Estimates for ideal, clean interfaces

Mo2B(101) [I4/mcm]/K2SO4(001) [Pnma] interface by ML-estimated r2SCAN+rVV10 (remark: this method failed a lab check: work of separation) => work per unit area to separate the interface into two free surfaces 0.73 J m⁻²
HoTl(111) [Pm-3m]/Ca3PN(110) [Pm-3m] interface by ML-estimated r2SCAN+rVV10 (remark: this method failed a lab check: work of separation) => work per unit area to separate the interface into two free surfaces 1.44 J m⁻²
Ir(111) on TiSi-ended Ti5Si3(0001) (Mn5Si3 structure) by ML-estimated r2SCAN+rVV10 (remark: this method has passed no lab check, and failed one on pairs that react) => reversible work per unit area to separate the interface into two free surfaces 5.19 J m⁻²
I4/mmm In(110) on Pm-3m LuPd(110) by ML-estimated r2SCAN+rVV10 => work per unit area to separate the interface into two free surfaces 1.94 J m⁻²
Be2C(111) [Fm-3m]/DyCl3(001) [Cmcm] interface by ML-estimated r2SCAN+rVV10 => work per unit area to separate the interface into two free surfaces 0.28 J m⁻²
Pm-3m TiRe(100) on P4132 Nb3Al2C(100) by ML-estimated r2SCAN+rVV10 => work per unit area to separate the interface into two free surfaces 6 J m⁻²
I4/mmm K2MgH4(001) on Pa-3 PtP2(100) by ML-estimated r2SCAN+rVV10 => work per unit area to separate the interface into two free surfaces 0.57 J m⁻²
Mo(100) [Im-3m]/TaNi3(010) [Pmmn] interface by ML-estimated r2SCAN+rVV10 => work per unit area to separate the interface into two free surfaces 4.87 J m⁻²
Fm-3m Al(110) on P42/mnm GeO2(100) by ML-estimated r2SCAN+rVV10 (remark: this method failed a lab check: work of separation) => work per unit area to separate the interface into two free surfaces 1.65 J m⁻²
Zr(10-10) [P63/mmc]/Ta2Si(211) [I4/mcm] interface by ML-estimated r2SCAN+rVV10 => work per unit area to separate the interface into two free surfaces 3.92 J m⁻²
Cmc21 MoP2(010) on I-42d SiO2(001) by ML-estimated r2SCAN+rVV10 (remark: this method failed a lab check: work of separation) => work per unit area to separate the interface into two free surfaces 1.41 J m⁻²
Ni3Sn4(100) [C2/m]/LaCuO3(01-12) [R-3c] interface by ML-estimated r2SCAN+rVV10 => work per unit area to separate the interface into two free surfaces 2.96 J m⁻²